Formula & Space group & Method & Refractive index in the long-wavelength limit \\
\hline
Ba$_{3}$KB$_{6}$S$_{18}$ & No. 148 & ML-r2SCAN+rVV10 shifted to the HSE06 gap & 2.15 \\
CaFeHfNbO7 & Cc & ML-r2SCAN+U shifted to the HSE06 gap & 2.11 \\